# Properties predicted by machine learning for known or invented materials

## amorphous GeO₂–SrO–MgO (77 mol% GeO₂, 17 mol% SrO, 6 mol% MgO)
ML-r²SCAN results
remark: a learned potential made the glass
E_form: -2.31 eV per atom

## amorphous Sr60Hf33B7 oxide
ML-r2SCAN+rVV10 results
remark: a learned potential made the glass
E_form: -3.36 eV per atom

## amorphous Ta₂O₅–ZnO–Al₂O₃ (40.4 mol% Ta₂O₅, 52.9 mol% ZnO, 6.6 mol% Al₂O₃)
ML-r2SCAN+rVV10 results
remark: a learned potential made the glass
Young's modulus E: 95 GPa

## monoclinic Zn₄(S₂O₄)(PO₄)₂·2H₂O (space group P2₁/c)
ML-HSE results
predicted VBM–CBM gap: 5.96 eV

## monoclinic Li₃PaS₄ (space group P2/c), S-on-Li antisite
ML-HSE results
remark: further charges may be stable
(+/0) donor level above the valence band: 1.39 eV

## tetragonal V₅Sb₄(1 1 0) (space group I4/m)
ML-RPBE results
RPBE-calculated sulfur adsorption energy ΔE_S*: -0.61 eV

## monoclinic VRhP (space group C2/m), Rh–V antisite pair, charge: 0
ML-r²SCAN results
antisite pair formation energy (nearby sites): 1.67 eV

## YSr2 (space group P63/mmc)
ML-r²SCAN results
bulk resistivity at room temperature: 75 μΩ·cm